Properties predicted by machine learning for real and hypothetical materials (not first-principles results)

When a neutral Hf vacancy in HfMoGe (Pnma) (Hf-rich) is calculated with ML-DFT-r2SCAN, the ΔE_f is 3.3 eV.

When a (210)-oriented surface of HfSnSe₄ (Cmc2₁) is calculated with ML-r2SCAN+rVV10, the ionisation energy is 5.5 eV.

When V_S in K₂CuFe₂(SH)S₃ (Aem2) (at the allowed chemical potentials that minimize its formation energy) is calculated with ML-r2SCAN with HSE06 band edges (remark: further charges may be stable), the defect formation enthalpy with the Fermi energy at midgap is 2.0 eV.

We ran ML-DFT-r2SCAN on PbSeO3 (P21/m) (at 300 K) and found that its monoisotopic lattice thermal conductivity is 1.0 W/mK.

When a (100)-oriented surface of Rb₂GeO₃ (Cmc2₁) is calculated with ML-DFT-r2SCAN, the F adsorption energy (r2SCAN) is 1.0 eV.

When amorphous Bi₂O₃–Ga₂O₃–PbO (47.4 mol% Bi₂O₃, 25 mol% Ga₂O₃, 27.6 mol% PbO) is calculated with ML-r2SCAN with HSE06's shift (remark: a learned potential made the glass; this method failed a lab check), the estimated band gap energy by the Tauc method is 3.2 eV.

When amorphous B₀.₅₂Si₀.₄₈O₀.₇N₀.₇ is calculated with ML-r2SCAN with HSE06's shift (remark: a learned potential made the glass; this method failed a lab check), the estimated band gap energy by the Tauc method is 4.9 eV.

We ran ML-r2SCAN with hybrid band edges on amorphous Pr0.8Be0.2S0.85N0.37 on GaN (remark: a learned potential made the glass; this method failed a lab check; 4f levels left out) and found that its conduction-band offset ΔE_c (Pr₀.₈Be₀.₂S₀.₈₅N₀.₃₇ relative to GaN) is 0.6 eV.

When V_Sr in Sr₅TeS₄ (C2/m) (at the allowed chemical potentials that minimize its formation energy) is calculated with ML-r2SCAN with HSE06 band edges (remark: further charges may be stable), the defect formation enthalpy with the Fermi energy at midgap is 1.1 eV.

When amorphous In52Sn20Ge19W9 oxide is calculated with ML-r2SCAN+rVV10 (remark: a learned potential made the glass), the Young's modulus of elasticity is 98 GPa.

When a (1-11)-oriented surface of Al₄Si₂C₅ (P1) is calculated with ML-DFT-r2SCAN, the ionisation energy is 4.7 eV.

When the In₀.₇₅Ga₀.₂₅As₀.₈₁₂₅Sb₀.₁₈₇₅/In₀.₆₈₇₅Al₀.₃₁₂₅As₀.₁₈₇₅P₀.₈₁₂₅ heterojunction, pseudomorphic on InP(001) is calculated with ML-HSE06 + SOC (remark: this method failed a lab check), the ΔE_c (In₀.₆₈₇₅Al₀.₃₁₂₅As₀.₁₈₇₅P₀.₈₁₂₅ relative to In₀.₇₅Ga₀.₂₅As₀.₈₁₂₅Sb₀.₁₈₇₅) is 0.7 eV.

When KRuTeO6 (P312) is calculated with ML-HSEsol, the E_f is -1.2 eV per atom.

When a (112)-oriented surface of Li₂SnTe₂Se (Cmc2₁) is calculated with an ML model of the study of adsorption in HSE06+D4 (starting from r2SCAN+rVV10's structures), the energy of adsorption of CO from the D4-corrected HSE06 hybrid functional is -0.4 eV.

When amorphous Ge7Si9Te84 is calculated with ML-r2SCAN+D3 (remark: a learned potential made the glass), the estimated bandgap without tail states is 1.0 eV.

When neutral V_Ag in AgHgAlSe₃ (C222₁) (Ag-rich chemical potentials) is calculated with ML-DFT-r2SCAN, the ΔE_f is 0.8 eV.

When an isolated Mg solute atom in tin (Sn) (I4₁/amd) is calculated with ML-DFT-r2SCAN, the enthalpy of solution from the pure element is 0.0 eV.

When S_P in ruthenium diphosphide (RuP₂) (Pnnm) is calculated with ML-DFT-HSE06 (remark: further charges may be stable), the charge-state transition level (0/+1) referenced to the VBM is 1.0 eV.

We ran ML-DFT-r2SCAN on Pd and As on each other's sites in LaPd5As2 (Immm) (charge: 0) and found that its E_f (close antisite pair) is 1.5 eV.

When Ti₄Ni₃Ga (R-3m) is calculated with ML-DFT-r2SCAN, the estimated electronic band gap is 0.0 eV.

We ran ML-DFT-HSE06 on amorphous Y35Al29Si20Ta16 oxide (remark: a learned potential made the glass) and found that its estimated gap with tail states is 5.3 eV.

We ran ML-HSE06 + SOC on the In₀.₁₈₇₅Ga₀.₈₁₂₅P₀.₅Sb₀.₅/Al₀.₇₅Ga₀.₂₅As₀.₉₃₇₅Sb₀.₀₆₂₅ heterojunction, pseudomorphic on GaAs(001) (remark: this method failed a lab check) and found that its ΔE_c (Al₀.₇₅Ga₀.₂₅As₀.₉₃₇₅Sb₀.₀₆₂₅ relative to In₀.₁₈₇₅Ga₀.₈₁₂₅P₀.₅Sb₀.₅) is -0.1 eV.

When copper metasilicate (CuSiO₃) (Pmma) is calculated with ML-PBEsol+U, the high-frequency dielectric constant is 3.4.

When Y₄Co₃C₅ (C2/m) is calculated with ML-DFT-r2SCAN, the shear modulus is 52 GPa.